## Ir3Au [Fddd]
ML-r2SCAN results
magnon bandwidth: 240 meV

## Tl3Al7S12 [P21]
ML-r2SCAN+rVV10 shifted to the HSE06 gap results
efficiency of an ideal solar cell 0.5 μm thick by direct absorption: 0 %